Within ML-r2SCAN+rVV10, WCu2Se4 in bilayer form (remark: this method failed a lab check) is found to have a work of separation of 0.311 J/m2. bilayer TaNiTe2 was studied in ML-r2SCAN+rVV10 (remark: this method failed a lab check), where its work of separation equals 0.372 J/m2. Within ML-r2SCAN+rVV10, bilayer Hf5P2Te4 (remark: this method failed a lab check) is found to have a work of separation of 0.379 J/m2. bilayer NiS2 was studied in ML-r2SCAN+rVV10 (remark: this method failed a lab check), where its work of separation equals 0.448 J/m2. Within ML-r2SCAN+rVV10, Bi2Te3 in bilayer form (remark: this method failed a lab check) is found to have a work of separation of 0.301 J/m2. Within ML-r2SCAN+rVV10, FeOI in bilayer form (remark: this method failed a lab check) is found to have a work of separation of 0.258 J/m2. Within ML-r2SCAN+rVV10, bilayer VRhTe4 (remark: this method failed a lab check) is found to have a work of separation of 0.417 J/m2. bilayer TaTe4I was studied in ML-r2SCAN+rVV10 (remark: this method failed a lab check), where its work of separation equals 0.289 J/m2. bilayer Al2Si2O5(ONa)4 (group 1) was studied in ML-r2SCAN+rVV10 (remark: this method failed a lab check), where its work of separation equals 0.324 J/m2. MoCdTeO6 in bilayer form was studied in ML-r2SCAN+rVV10 (remark: this method failed a lab check), where its work of separation equals 0.552 J/m2. ThSe2 in bilayer form was studied in ML-r2SCAN+rVV10 (remark: this method failed a lab check), where its work of separation equals 0.309 J/m2. Nb2CoS6 in bilayer form was studied in ML-r2SCAN+rVV10 (remark: this method failed a lab check), where its work of separation equals 0.359 J/m2.